Surrogate-model predictions

1. monoclinic ZrO2 (P21/c), Ga on O's site next to Nb on Zr's site: ML-DFT-HSE06 (remark: shallow levels aren't counted) ε(2-/3-) − Ev 4.99 eV
2. hafnium oxide (Pca2₁), complex of a Li interstitial and a Ni interstitial: estimated DFT-HSE06 (remark: shallow levels aren't counted) ε(3+/2+) − Ev 2.28 eV
3. α-Al2O3 (R-3c), Sn on Al's site next to Zn on Al's site: estimated DFT-HSE06 (remark: shallow levels aren't counted) ε(+/0) − Ev 0.5 eV
4. 4H-silicon carbide, complex of a Cl substitutional on Si and a vanadium substitutional on Si: ML-DFT-HSE06 (remark: shallow levels aren't counted) ε(+/0) − Ev 1.75 eV
5. wurtzite zinc oxide, complex of a C substitutional on Zn and a Zn vacancy: estimated DFT-HSE06 (remark: shallow levels aren't counted) ε(+/0) − Ev 0.48 eV
6. 2H-tungsten disulfide, complex of a Ga substitutional on S and a Nb substitutional on W: ML-estimated DFT-HSE06 (remark: shallow levels aren't counted) ε(+/0) − Ev 0.13 eV
7. wurtzite aluminum nitride, complex of a Mn substitutional on Al and a Sn substitutional on Al: surrogate DFT-HSE06 (remark: shallow levels aren't counted) ε(0/2-) − Ev 4.93 eV
8. diamond cubic silicon (Fd-3m), complex of a Cu interstitial and a Li interstitial: ML-estimated DFT-HSE06 (remark: shallow levels aren't counted) ε(2+/+) − Ev 0.6 eV
9. wurtzite GaN (P63mc), Re on Ga's site next to Si on Ga's site: ML-estimated DFT-HSE06 (remark: shallow levels aren't counted) ε(2+/+) − Ev 2.07 eV
10. alpha-quartz silica (P3₂21), complex of a B substitutional on Si and a Cd substitutional on Si: ML-DFT-HSE06 (remark: shallow levels aren't counted) ε(0/-) − Ev 1.89 eV
11. germanium-I, complex of a substitutional Te dopant and a Cu interstitial: surrogate DFT-HSE06 (remark: shallow levels aren't counted) ε(3+/+) − Ev 0.46 eV
12. zinc-blende Si₀.₅Ge₀.₅ (F-43m), complex of a Mg substitutional on Ge and an O interstitial, an ordered alloy: surrogate DFT-HSE06 (remark: shallow levels aren't counted) ε(0/2-) − Ev 0.72 eV
13. ordered Hf₀.₅Zr₀.₅O₂ (Pc), complex of an Y substitutional on Zr and a Zn substitutional on Zr, an ordered alloy: estimated DFT-HSE06 (remark: shallow levels aren't counted) ε(+/0) − Ev 0.63 eV
14. C (Fd-3m), Be on C's site next to interstitial Cu: ML-predicted DFT-HSE06 (remark: shallow levels aren't counted) ε(0/-) − Ev 1.53 eV
15. periclase (magnesium oxide), complex of a Na substitutional on Mg and a Ni interstitial: estimated DFT-HSE06 (remark: shallow levels aren't counted) ε(+/0) − Ev 2.71 eV